Every entry in this file is a machine-learned estimate of what the listed functional would return, not a calculated or measured result. Some random noise has been added.

Surrogate HSE06 puts the defect-pair binding energy for the 1NN complex of the P_Se substitutional defect with Au on the W sublattice in monolayer WSe2 (remark: all defects neutral) at about 0.90 eV.
As for a pair of adjacent defects in quartz-type GeO2 comprising Ti at an interstitial site and the Br-on-O substitution, the binding energy (energy released when two neutral defects form a neutral pair) with surrogate HSE06 comes out at about -1.4 eV.
The surrogate HSE06 number for the defect-defect binding energy of InP with a single Si atom replacing P sitting right next to one Co atom in an interstitial position (remark: all defects neutral) is 1.7 eV.
Next is interstitial Ag as a nearest neighbour of Si on the O sublattice in InGaZnO4 (remark: all defects neutral), where surrogate HSE06 puts the binding energy at 3.01 eV.
For a single Zr atom replacing Te adjacent to one Fe atom adsorbed on the sheet in monolayer MoTe2 (remark: all defects neutral), the defect-defect binding energy at the surrogate HSE06 level of theory is 1.8 eV.
The binding energy (separated minus paired, all defects neutral) for the Ag interstitial and an interstitial O atom on neighbouring sites in C, according to surrogate HSE06, is 4.9 eV.
Evaluating the complex binding energy (sum of the two neutral formation energies minus that of the neutral pair) for the Ta interstitial paired with Nb at an interstitial site at nearest-neighbour distance in monoclinic HfO2 with surrogate HSE06 gives 0.59 eV.
For the binding energy (energy released when two neutral defects form a neutral pair) for the Sn-on-Al substitution and substitutional Mo on the Al site side by side in AlN (P63mc), the surrogate HSE06 value is 0.46 eV.
For a system consisting of Br occupying one Se site and an extra Zn atom on the monolayer side by side in monolayer WSe2, the surrogate HSE06 binding energy (energy released when two neutral defects form a neutral pair) is 2.0 eV.
If surrogate HSE06 is used for substitutional As on the N site next to the Li_i defect in β-Si3N4, the resulting pair dissociation energy (energy needed to split the neutral pair into isolated neutral defects) is about -0.2 eV.
The pair binding strength (energy by which the neutral pair lies below its separate neutral constituents) that surrogate HSE06 assigns to a pair of adjacent defects in wurtzite ZnO comprising substitutional Y on the Zn site and a single La atom replacing Zn is 0.0 eV.
In this work, the binding energy (neutral pair relative to its separate neutral parts, positive if bound) for Cu occupying one In site next to the N-on-As substitution in InGaAs2 (P-4m2) at the surrogate HSE06 level is -0.2 eV.
In this work, the binding energy (energy released when two neutral defects form a neutral pair) for the nearest-neighbour pair of interstitial Fe and a single Ag interstitial in SnO2 (P42/mnm) at the surrogate HSE06 level is 0.6 eV.
For interstitial Sc with La on the Ge sublattice as its nearest neighbour in GeO2 (P3121), the defect-pair binding energy (all species neutral, positive for attraction) expected from surrogate HSE06 is about 6.7 eV.
For reference, the surrogate HSE06 defect-pair binding energy (all species neutral, positive for attraction) for Zn at a site normally held by Ce immediately neighbouring the N_i defect in fluorite CeO2 is 2.4 eV.
